{"formula": "PuSc3Li3S8", "sg": "Aea2", "xc": "ML-r2SCAN meta-GGA", "hole mass [m_e]": 1.3}
{"formula": "NaPO3NH3 (sodium hydrogen phosphoramidate)", "sg": "P6_3", "xc": "ML-r2SCAN meta-GGA", "hole mass [m_e]": 11}
{"formula": "NbTlS3", "sg": "R-3", "xc": "ML-r²SCAN+rVV10", "hole mass [m_e]": 0.5}
{"formula": "CHKN4O", "sg": "P2_1/c", "xc": "ML-r²SCAN+rVV10", "hole mass [m_e]": 12}
{"formula": "Ge2O3", "sg": "P-1", "xc": "ML-r²SCAN+U", "hole mass [m_e]": 1.3}
{"formula": "Ba2CaH6", "sg": "P1", "xc": "ML-r2SCAN meta-GGA", "hole mass [m_e]": 1.4}
{"formula": "ordered In0.5Ga0.5Se0.5S0.5", "sg": "P-3m1", "xc": "ML-r²SCAN, averaged at 300 K, over all directions", "mean hole mass [mₑ]": 0.4}
{"formula": "Ta4Rb2O11", "sg": "C2/m", "xc": "ML-r2SCAN meta-GGA", "hole mass [m_e]": 6}